Rb4Mg3H10 [Cmce]; ML-r²SCAN; electron effective mass 0.68 m₀
amorphous Ge–Si (69 at.% Ge and 31 at.% Si); ML-r2SCAN+D3 (remark: a learned potential made the glass); energy of formation per atom -0.28 eV/atom
interface of AlxGa1−xAs (x = 0.25) with AlxGa1−xP (x = 0.5), pseudomorphic on GaAs(001); ML-HSE06 with spin–orbit coupling (remark: this method failed a lab check); valence band offset Ev(Al0.25Ga0.75As) − Ev(Al0.5Ga0.5P) 0.47 eV
Ir2InGa2 [P4/nmm]; ML-r²SCAN; formation energy -0.36 eV/atom
Y6AtO12 [R-3]; ML-r²SCAN; shear modulus G 66 GPa
Rb4LiAu3 [Im-3m]; ML-HSE06 with spin-orbit coupling; estimated energy gap 0.00 eV
ThAu3 [Pm-3m], neutral Th vacancy, under thorium-rich conditions; ML-r²SCAN; E_f 2.33 eV
SrLa3Sn9Au3 [Pm-3m], (210) surface; an ML model of the study of adsorption in HSE06+D4 (starting from r2SCAN's structures); ΔE_ads(OH) at the HSE06-D4 level -1.30 eV
amorphous Nb0.9La0.1O2.4/4H-SiC; ML-r2SCAN with hybrid band edges (remark: a learned potential made the glass; this method failed a lab check); conduction band discontinuity (Nb0.9La0.1O2.4 minus 4H-SiC) -0.16 eV
Y2Zr3Br2O8 [Pm]; ML-HSE; estimated energy gap 4.33 eV
Ca9Sb2Te9Se3 [Aem2], temperature: 300; ML-r2SCAN+rVV10; lattice contribution to the thermal conductivity at 300 K (directional average, single isotope per element, r2SCAN + BTE) 1.61 W/m-K
BeGa2SiAs4 [Pmmn]; ML-r²SCAN; lattice contribution to the thermal conductivity at 300 K (directional average, single isotope per element, r2SCAN + BTE) 37 W/m-K
crystalline MoFeC2 on amorphous ZrO2; ML-r²SCAN (remark: a learned potential made the glass; this method failed a lab check); effective work function of the metal on the dielectric 4.34 eV
Pt [Fm-3m], isolated Ni solute atom; ML-r²SCAN; ΔH_sol (elemental solute reference) -0.39 eV
BGaP2 [I-42d], neutral B vacancy, under boron-rich conditions; ML-r²SCAN; E_f 3.71 eV
Cd2As2PI [C2/c]; ML-r2SCAN+rVV10; hole effective mass mp* 0.52 m₀
1L MoTe2 in contact with Nb(110); ML-r2SCAN+rVV10; rigid work of separation 1.54 J/m²
HfFeRh2 [Fm-3m], neutral Rh vacancy, Rh-rich; ML-r²SCAN; E_f 1.36 eV
Dy(OH)3 [P6_3/m], (12-30)-oriented surface; ML-r²SCAN (remark: 4f levels left out); ionization energy 5.90 eV
CaAuScTe3 [Cmcm]; ML-r2SCAN+rVV10 (remark: without LO-TO splitting); highest phonon wavenumber at q = 0 (without LO–TO splitting) 211 cm⁻¹
amorphous W75Nb25 oxide; ML-r2SCAN+rVV10 (remark: a learned potential made the glass); elastic modulus 40.3 GPa
CsTl2TaO4 [Imm2]; ML-r²SCAN; electron effective mass 0.75 m₀
Y [Cmce], isolated Ru solute atom; ML-r2SCAN+rVV10; ΔH_sol (elemental solute reference) -0.10 eV
amorphous tungsten tellurium niobium oxide (Te/(W+Te+Nb) = 0.17, Nb/(W+Te+Nb) = 0.1); ML-r2SCAN with HSE06's shift (remark: a learned potential made the glass; this method failed a lab check); estimated E_Tauc 3.85 eV